Estimates, from a fitted model

For each compound: ML-estimated lattice thermal conductivity [W/(m K)]; ML-estimated nanoindentation hardness [GPa]; ML-estimated formation enthalpy [eV per atom]; ML-estimated thermal conductivity [W/(m K)]; ML-estimated shear modulus [GPa]
OSe: 3.1, 1.63, -0.55, 3.74, 10.8
Ag0.91InCd0.09Se2: 0.37, 1.25, -0.47, 0.68, 13.9
niobium rhenium cobalt antimonide (Nb0.792Re0.008CoSb): 4.1, 7.4, -0.36, 6.1, 74
Ni2SeSi9: 10, 9.4, -0.19, 12.0, 66
zirconium nickel arsenide (ZrNiAs): 6.9, 6.5, -1.0, 8.3, 74
manganese ruthenium phosphide (MnRu5P): 5.1, 6.6, -0.21, 13.2, 109
Ti2Sb0.98N0.02: 6.2, 5.3, -0.61, 6.3, 46.7
sodium gallium selenide (NaGaSe2): 1.5, 1.31, -1.0, 1.62, 14.1